Calculated results with some random noise added

carbon (C) (space group Fd3̄m), Cᵢ-As_C pair
functional: approximate HSE06
association energy (positive means attraction) for (As_C-Cᵢ)⁺² formed from As_C⁺¹ + Cᵢ⁺¹: 0.19 eV

wurtzite beryllium oxide, interstitial Ca diffusion, +2 charge state
functional: approximate r2SCAN
remark: r2SCAN's barrier changed by +0.30 eV from the smaller supercell to the larger, so it may not be converged in the cell's size
migration barrier in the (0 0 1) plane: 1.76 eV

θ-aluminum oxide, interstitial Zn diffusion, +2 charge state
functional: approximate r2SCAN
[0 1 0] migration barrier: 1.37 eV

alpha-quartz silica, Cuᵢ-C_Si pair
functional: approximate HSE06
remark: the host may rearrange around C_Si–Cu_i(-1); C_Si–Cu_i can rearrange into a lower defect; the host may rearrange around Cu_i(-1)
association energy (positive means attraction) for (C_Si-Cuᵢ)⁻¹ formed from C_Si⁰ + Cuᵢ⁻¹: 2.03 eV

rock-salt titanium nitride, diffusion of N-site P via N vacancies
functional: approximate r2SCAN
three-dimensional migration energy: 3.82 eV

ZrSiO4 (space group I41/amd), vacancy of O next to a vacancy of O
functional: approximate HSE06
association energy (positive means attraction) for (Va_O-Va_O)⁻³ formed from Va_O⁻² + Va_O⁻¹: 0.32 eV

zinc-blende GeSi (space group F4̄3m), Oᵢ-Va_Si pair, ordered mixed crystal
functional: approximate HSE06
remark: v_Si–O_i(0) can rearrange into a lower defect
association energy (positive means attraction) for neutral pair from neutral constituents: 1.09 eV

zircon-type hafnium silicate, Hᵢ-Y_Hf pair
functional: approximate HSE06
association energy (positive means attraction) for (Y_Hf-Hᵢ)⁻² formed from Y_Hf⁻¹ + Hᵢ⁻¹: -0.32 eV

zinc-blende ZnS, Va_Zn-Va_Zn pair
functional: approximate HSE06
remark: v_Zn–v_Zn(+1) can rearrange into a lower defect; the host may rearrange around v_Zn–v_Zn(+1); v_Zn–v_Zn(0) can rearrange into a lower defect; v_Zn–v_Zn can rearrange into a lower defect
donor level (+1/0) above E_v: 0.66 eV

zinc-blende boron nitride, diffusion of N-site C via N vacancies, neutral
functional: approximate HSE06
three-dimensional migration energy: 7.4 eV

hexagonal lanthana, diffusion of La-site Fe via La vacancies, -3 charge state, unpaired electrons: 5
functional: approximate HSE06
migration barrier in the (0 0 1) plane: 1.44 eV

GaAs (space group F-43m), C migration by the interstitial mechanism, zinc-blende, charge 0, unpaired electrons: 2
functional: approximate r2SCAN
remark: The search reached its limit of time before it had tried every likely hop, so a lower path is likelier than usual; If the spin changes on the way, to 0 unpaired electrons, the barrier in r2SCAN could be as low as 0.86 eV; If the spin changes on the way, to 0 unpaired electrons, the barrier in HSE06 could be as low as 0.87 eV
three-dimensional migration energy: 1.11 eV